Estimates, from a fitted model

Columns: ML-estimated modulus of elasticity [GPa]; ML-estimated incompressibility [GPa]; ML-estimated shear modulus [GPa]; ML-estimated volume per atom [Å^3]; ML-estimated melting point [kelvin]
GdAl₃C₃ (P6₃/mmc) is 270, 150, 120, 12.7, 2138
ZrV₂Se₇ is 43.4, 39, 17, 22, 1285
La1.9Nd0.1Co2Se2O3 (I4/mmm) is 107, 80, 41, 16.9, 1743
PrBa₂F₁₁ is 52, 47, 20, 15.2, 855
CeSi₃ is 150, 90, 61, 18.3, 1719
CaFe4O7 is 161, 160, 60, 11.2, 1722
Ba11Zr2Nb4O25 is 134, 100, 52, 16.3, 2133
Pr₄Mn₄Sn₇ is 83, 65, 33, 24, 1362
ZrF2 is 106, 80, 42, 13.1, 1421
Tb₂VPO₇ is 171, 150, 65, 12.1, 1999
Fe₀.₁₇Au₀.₈₃ is 94, 150, 32, 16.3, 1124
Ni₀.₇₈Cu₀.₂₂ is 202, 170, 76, 11.1, 1502
CaNi₃Ti₄O₁₂ is 265, 210, 110, 10.1, 1922
zirconium pyroarsenate is 111, 74, 43, 14.9, 1584
Te₀.₉₅Se₀.₀₅ is 40.7, 20, 15, 33, 660
CdCuBiSe3 (F-43m) is 46.3, 46, 18, 25, 995
Nb₂MgC is 216, 150, 90, 15.3, 2111
Ti₀.₂Zr₀.₈C is 406, 220, 170, 12.6, 3496
NbBiPb2Se8 is 42.0, 38, 16, 27, 1014
Mn₁₀CaP₆Sb₂ is 137, 75, 56, 15.6, 1337
Pr₂Zr₂PtO₉ is 181, 160, 69, 13.2, 2132
NaCoAsS₄ is 32.1, 25, 13, 22, 835
SiH₁₆S₃N₇ is 20.3, 14, 8, 9.8, 406
Li3PdGa is 52, 48, 20, 14.9, 859